Crystal & Symmetry & System & Functional & Remark & Result \\
\hline
orthorhombic ordered In0.25Ga0.75Si6 & Amm2 & - & ML-PBEsol & - & resistivity at 300 K 44.8 μΩ cm \\
monoclinic SrSc2SiO6 & C2/c & - & ML-r²SCAN, quasi-harmonic to first order & - & mean linear thermal expansion at 300 K by r2SCAN 7.1 10⁻⁶/K \\
Te4Pd7Pt4Se6 & P1 & (101) surface & ML-r²SCAN+rVV10 & - & surface energy 0.87 J/m² \\
amorphous Ba36Y28Bi24Ta12 oxide & - & - & ML-r²SCAN with HSE06's shift & a learned potential made the glass; this method failed a lab check & estimated Tauc gap 3.73 eV \\
trigonal NiCu intermetallic & P-3m1 & (11-20) face & ML-r2SCAN & - & adsorption energy of CO by r2SCAN -2.06 eV \\
SnF4(001) (I4/mmm) on top of GeO2(10-11) (P3121) & - & - & ML-r²SCAN+rVV10 with HSE06 band edges & - & valence offset (film less substrate) -1.81 eV \\
CaZrO3(001)/Ni(001) interface & - & - & ML-r²SCAN+rVV10 & this method failed a lab check & work of separation 1.74 J/m² \\
MgY2O3 & Immm & - & ML-r²SCAN, from the Fermi surface & - & mean plasma frequency 3.37 eV \\
orthorhombic BaLa3Mg4 intermetallic & Pmmm & (103) face & ML-r2SCAN & - & work function 2.91 eV \\
Cd dissolved in Cu at 650 K & - & - & ML-r2SCAN & - & free energy of segregation to grain boundaries -0.50 eV \\
triclinic calcium scandium tin oxide (Ca9Sc14SnO32) & P-1 & at T = 300 K & ML-r2SCAN & - & isotopically pure lattice thermal conductivity 7.0 W/(m K) \\
MgO/In0.1875Al0.8125N on GaN(10−10) & - & - & ML-HSE06 + SOC & this method failed a lab check & hole barrier from the first layer into the second -0.50 eV \\
InGaSb2(112) (P-4m2) [zincblende (110)] on top of ZnO2H2(101) (P212121), coincidence cell 2 & - & - & ML-r²SCAN+rVV10 with HSE06 band edges & - & valence offset (film less substrate) 3.50 eV \\
hexagonal strontium gallium bismuth arsenide (Sr4Ga2Bi2As3) & P63/mmc & - & ML-PBEsol & - & shear modulus 23.0 GPa \\
trigonal thulium neptunium oxide (Tm6NpO12) & P-3m1 & - & ML-r2SCAN & without LO-TO splitting & top optical phonon 697 cm⁻¹ \\
In0.5Al0.1875Ga0.3125As/In0.875Ga0.125As0.1875P0.8125 on InP(001) & - & - & ML-HSE06 + SOC & this method failed a lab check & electron barrier from the first layer into the second 0.05 eV \\